Q: What does ML-HSE06 + spin-orbit coupling give for the Ge1−xSnx (x = 0.125)/In0.5Al0.5As0.625Sb0.375 interface, strained to InP (001) (remark: this method failed a lab check)?
A: The conduction band offset (In0.5Al0.5As0.625Sb0.375 relative to Ge0.875Sn0.125) is 0.5 eV.

Q: What does ML-HSE06 give for MnIn2TeS3 [P1]?
A: The optical permittivity ε_opt is 6.0.

Task: estimate the ML-HSE06 result for BaNb2O4 [Cmm2].
Answer: optical permittivity ε_opt 7.8

Task: estimate the ML-RPBE result for a (100)-oriented DyKTe2 surface [P2/m].
Answer: energy of oxygen adsorption with the revised Perdew–Burke–Ernzerhof (RPBE) functional 1.0 eV

Q: What does ML-r²SCAN+rVV10 give for amorphous Ge61Co31Si8 (2.283 g/cm3) (remark: a learned potential made the glass)?
A: The modulus of elasticity in tension is 106 GPa.

Q: What does ML-r2SCAN give for a neutral vacant Tc site in LaAcTc2O10 [P-4m2] (at the Tc-rich extreme)?
A: The formation energy E_f is 8.7 eV.

Task: estimate the ML-r2SCAN result for MgBe4Cd3Si8As16 [P-1].
Answer: static dielectric constant ε0 12

Q: What does ML-r²SCAN and HSE06 give for YbSbO3 [R-3]?
A: The static dielectric constant ε0 is 11.

Q: What does ML-PBEsol give for the (114) surface of Ta3ZnN [Cmcm]?
A: The workfunction is 4.4 eV.

Task: estimate the ML-r²SCAN+rVV10 with HSE06 band edges result for P-3m1 HfS2(0001) on P42/mnm MgF2(101).
Answer: valence band offset (HfS2 relative to MgF2) 3.7 eV

Task: estimate the ML-HSE06 result for an Al dopant on a C site in MgB2C6 [Cmce] (remark: further charges may be stable).
Answer: (0/+1) defect level above the top of the valence band 0.7 eV

Q: What does ML-r²SCAN+U give for the Ni_H–H_Ni double antisite in EuNi(OH)2Cl2 [P3m1] (charge: 0)?
A: The antisite pair formation energy (nearby sites) is 1.1 eV.

Task: estimate the ML-r²SCAN+rVV10 result for amorphous 88.8HfO2–9.2TiO2–2B2O3 (mol%) (remark: a learned potential made the glass).
Answer: density 8.8 g/cm^3

Q: What does ML-r²SCAN+U give for the (01-12) surface of FeNiF6 [R-3]?
A: The specific surface energy is 0.5 J/m^2.

Task: estimate the ML-r2SCAN result for Fr2Zn5Sb4 [Cmcm].
Answer: B0 37 GPa

Q: What does ML-r2SCAN give for In12Ni8Pd3Pt4 [P21/c]?
A: The estimated energy gap is 0.0 eV.

Q: What does ML-r2SCAN give for an isolated Li solute atom in Mn [I-43m]?
A: The enthalpy of solution from the pure element is 0.1 eV.

Task: estimate the ML-r²SCAN+rVV10 result for bilayer CrI3 (remark: this method failed a lab check).
Answer: separation energy per unit area 0.21 J/m^2

Task: estimate the ML-r²SCAN, without spin-orbit coupling, over all directions result for Na2Zn3Mo4O16 [Pca21].
Answer: me* 8 mₑ

Q: What does ML-r²SCAN with HSE06's shift give for amorphous 60.1HfO2–21Ta2O5–18.9Al2O3 (mol%) (remark: a learned potential made the glass; this method failed a lab check)?
A: The estimated Tauc gap energy ET is 5.0 eV.

Task: estimate the ML-r²SCAN+rVV10 result for the R-3m RbTbSe2(0001)/Pa-3 MgTe2(100) interface (remark: this method failed a lab check).
Answer: work of separation per unit area 0.3 J/m^2

Q: What does an ML model of a dielectric-dependent hybrid + spin-orbit coupling give for the β-Al0.5In0.25Ga1.25O3/β-(InxGa1−x)2O3 (x = 0.25) interface, strained to β-Ga2O3 (001) (remark: this method failed a lab check)?
A: The valence band offset (β-Al0.5In0.25Ga1.25O3 relative to β-In0.5Ga1.5O3) is -0.1 eV.

Task: estimate the ML-r2SCAN result for CaWZn4 [F-43m].
Answer: estimated energy gap 0.0 eV

Task: estimate the ML-HSE06 + spin-orbit coupling result for the InxGa1−xAs (x = 0.875)/In0.125Al0.875As0.25Sb0.75 interface, strained to InAs (001) (remark: this method failed a lab check).
Answer: conduction band offset (In0.125Al0.875As0.25Sb0.75 relative to In0.875Ga0.125As) 1.3 eV